Estimates, from a fitted model

# ML-estimated energy gap [eV]; ML-estimated bulk modulus K [gigapascals]; ML-estimated Debye θ [kelvins]
Ta0.99Sb0.01AsO | 0.61 180 342
RbN2(IAl3)3 | 1.4 44 281